ML-r²SCAN+U+rVV10 predicts that VAgTl<sub>2</sub>Br<sub>6</sub> (P-1) has an effective mass of holes of 3.15 m_e. ML-r²SCAN+rVV10 gives CsTa(PO₄)₂ (P-3, no. 147) an effective mass of holes of 6.1 m_e.